Please note that all values here are machine-learned estimates of the indicated method's results, not actual calculations or measurements. Some random noise has been added.

In the ML-estimated r2SCAN+rVV10 description of the Pd(001)/tugarinovite-type MoO2(100) boundary decorated with 12.8 chlorine atoms per square nanometre (remark: this method has passed no lab check, and failed one on pairs that react), the relaxed separation work is about 2.29 J m⁻².
ML-estimated DFT-r2SCAN segregation energy for an extra nickel atom between lattice sites at the interface of RuO2 (rutile type) on Si(001) (remark: an idealized interface): -0.9 eV.
Property: interface segregation energy (referenced to the dopant inside the semiconductor, negative if the best interface site attracts it); system: aluminum on a host lattice site at the boundary between Si(001) and a film of a-Ga0.9Al0.1O1.5 (remark: an idealized interface; a learned potential made the glass); ML-estimated DFT-r2SCAN value: -1.56 eV.
The pairing energy (neutral pair from neutral constituents, positive means attraction) for the sulfur–vacancy complex (S_i–V_O) in rutile stannic oxide (P42/mnm, no. 136), according to ML-estimated DFT-HSE06, is 4.8 eV.
The binding energy (positive if they attract) (between neutral defects) for H substituting for O neighboring Co substituting for Ce in fluorite cerium dioxide, according to ML-estimated DFT-HSE06, is about 0.9 eV.
For the binding energy (energy released when two neutral defects form a neutral pair) of the first-neighbour pair formed by copper on the Mo sublattice and a vacancy left by a missing Se atom in 1L MoSe2, ML-estimated DFT-HSE06 yields 2.5 eV.
For phosphorus on a host lattice site at the Cr3Si/SiGe(110) interface (remark: an idealized interface), the interface segregation energy (lowest-energy interface site minus semiconductor bulk site) at the ML-estimated DFT-r2SCAN level of theory is -1.76 eV.
Estimated segregation energy (best interface site versus semiconductor bulk, negative values favour pile-up) for one tellurium atom in place of a host Ge atom in the interfacial region of VGe2/Ge(110) (remark: an idealized interface) (ML-estimated DFT-r2SCAN): -2.5 eV.
ML-estimated DFT-r2SCAN | Rh(111) on Sr-ended orthorhombic perovskite-type SrHfO3(101) with 9.0e14 atoms/cm² of silicon between them (remark: not checked against measurements) | relaxed interfacial work of separation | 1.5 J m⁻²
Next is selenium occupying one Si site at the interface of Si(110) with an overlayer of Ni3Ge (Cu3Au type) (remark: an idealized interface), where ML-estimated DFT-r2SCAN puts the minimum segregation energy (interface minus semiconductor interior, at the most favourable site) at -1.79 eV.
With exchange and correlation described by ML-estimated r2SCAN+rVV10, the work of separation for the Ag(111)-on-rhombohedral perovskite-type LaAlO3(10-14) interface carrying 1.2e15 atoms/cm² of magnesium (remark: this method failed a lab check: a work of adhesion's change between two substrates) is about 1.4 J m⁻².
This section concerns the Ge(C)-Cr(C) complex in diamond (C), whose pair binding energy (neutral pair from neutral constituents, positive = bound) in ML-estimated DFT-HSE06 is -0.6 eV.
The ML-estimated DFT-HSE06 pairing energy (energy released on pairing) for neutral pair from neutral constituents for the Mn_Mg–Bi_O complex in MgO (magnesium oxide) is 4.97 eV.
Here the relaxed separation work for Sn(100) bonded to rock salt-type TiN(001) with 2.2 atoms of oxygen per square nanometre in between (remark: this method has passed no lab check, and failed one on pairs that react) is given by ML-estimated r2SCAN+rVV10 as 1.2 J m⁻².
With the ML-estimated DFT-HSE06 functional, the binding energy (positive if they attract) (between neutral defects) for the (Mn<sub>i</sub>–Nb<sub>i</sub>) defect complex in monoclinic zirconia (No. 14) works out to 0.57 eV.
With ML-estimated DFT-HSE06, the binding energy (positive if they attract) (between neutral defects) for a C atom occupying an O lattice site paired with a Ti atom occupying an Al lattice site in rhombohedral AlLaO3 (R-3c) is about 3.82 eV.
